Surrogate-model predictions (not calculations)

Task: estimate the ML-r2SCAN result for the (0001) surface plane of LaRh2Cu3 (space group P6/mmm, #191).
Answer: specific surface energy 1.67 J/m^2

Q: What does ML-r2SCAN give for Be3Si6N10 (space group P-4, #81)?
A: The conduction-band effective mass is 0.48 mₑ.